| crystal | space group | theory | spectral reflectance R(λ) at 633 nm [%] |
|---|---|---|---|
| rhombohedral Y₄TiScAl₂ | R3m | ML-DFT (r2SCAN) | 52.7 |
| Ca4Ni3Ga | Pmm2 | ML-DFT (r2SCAN) | 53.8 |
| orthorhombic EuPtSb | Pnma | ML-DFT (r2SCAN) | 39.0 |
| monoclinic AgSi₃₁ | Cm | ML-DFT (r2SCAN) | 36.3 |
| orthorhombic Y₂SiPdIn₄ | Amm2 | ML-DFT (r2SCAN) | 55.0 |
| tetragonal Y₂Ir₃AgSn₄ | P-4m2 | ML-DFT (r2SCAN) | 50.5 |
| Ta3Nb2W3 | Immm | ML-DFT (r2SCAN) | 56.3 |
| tetragonal MgV₄Pd₅ | P4/mmm | ML-DFT (r2SCAN) | 61.7 |
| HfV6Mn2 | C2/m | ML-DFT (r2SCAN) | 59.3 |
| tetragonal Sc₅MoZn₄ | P4/mmm | ML-DFT (r2SCAN) | 46.8 |
| tetragonal Al₉Ni₂Sb₃Rh₇Au₃₆ | I-4m2 | ML-DFT (r2SCAN) | 63.5 |
| tetragonal TaGe₂Pd | P4/mmm | ML-DFT (r2SCAN) | 59.4 |
| orthorhombic Ta₂V₂FeSi | Cmcm | ML-DFT (r2SCAN) | 58.1 |
| Ba2CoPd14 | P4/nmm | ML-DFT (r2SCAN) | 60.4 |
| BaZn3Ge2 | C2/m | ML-DFT (r2SCAN) | 54.2 |
| Ag5Zn2 | C2/c | ML-DFT (r2SCAN) | 90.2 |
| TiAg2Rh2 | R-3m | ML-DFT (r2SCAN) | 58.2 |
| rhombohedral Sc₈C₅ | R-3m | ML-DFT (r2SCAN) | 42.3 |
| tetragonal Zr₅Ga | P4/mmm | ML-DFT (r2SCAN) | 59.4 |
| tetragonal CaRuGa | P4/nmm | ML-DFT (r2SCAN) | 46.9 |
| orthorhombic La₃NiPt₂ | Pnma | ML-DFT (r2SCAN) | 54.1 |
| trigonal CaAuNi₂Al₂ | P-3m1 | ML-DFT (r2SCAN) | 60.9 |
| orthorhombic V₅Au | Cmmm | ML-DFT (r2SCAN) | 57.9 |
| orthorhombic Nb₆Ba₅Au | Immm | ML-DFT (r2SCAN) | 51.0 |
| orthorhombic La₃Pt₄Zn₄ | Immm | ML-DFT (r2SCAN) | 55.5 |
| orthorhombic Re₃IrOsAu₃ | Pmm2 | ML-DFT (r2SCAN) | 61.1 |
| trigonal Zr₂RhPt | P-3m1 | ML-DFT (r2SCAN) | 52.9 |
| monoclinic Zn₈Pd₂Au | C2/m | ML-DFT (r2SCAN) | 75.3 |
| Ca2Ga4MoRh2Au3 | P-31m | ML-DFT (r2SCAN) | 56.4 |
| orthorhombic SrNi₅Zn₇ | Imm2 | ML-DFT (r2SCAN) | 60.9 |
| orthorhombic Zr₂Al₂In | Cmmm | ML-DFT (r2SCAN) | 52.7 |
| hexagonal Ag₃Mg₃Zn₂ | P-62m | ML-DFT (r2SCAN) | 74.3 |